Task: estimate the ML-r²SCANh result for CuGaTeS [Cc].
Answer: estimated band-gap energy 1.64 eV

Q: What does ML-r²SCAN+rVV10 give for glassy Hf0.19As0.06Sb0.05Te0.7 (remark: a learned potential made the glass)?
A: The density is 6.50 g/cm3.